Surrogate-model predictions

ML-estimated HSE06 predicts that P at a site normally held by Si immediately neighbouring Sb substituting for Si in alpha-quartz SiO2 has a complex binding energy, P_Si(+1) + Sb_Si(+1) → P_Si–Sb_Si(+2) of -0.9 eV.
ML-predicted HSE06 predicts that substitutional Te on the O sublattice diffusing with a O vacancy, q = 0 in HfSiO4 (zircon-type) has a diffusion barrier of 4.36 eV.